beta-mercury tetraborate
functional: ML-r²SCAN shifted to the HSE06 gap
absorption coefficient at 589 nm from direct transitions: 0.0 per μm

monoclinic C4H12Sn [Pm, no. 6]
functional: ML-r²SCAN+rVV10 shifted to the HSE06 gap
absorption coefficient at 589 nm from direct transitions: 0.0 per μm

trigonal V2Na4O7 [P-3m1, no. 164]
functional: ML-r²SCAN+rVV10 shifted to the HSE06 gap
absorption coefficient at 589 nm from direct transitions: 0.0 per μm

LiFe8O12 [P1]
functional: ML-r²SCAN+U shifted to the HSE06 gap
absorption coefficient at 589 nm from direct transitions: 2.1 per μm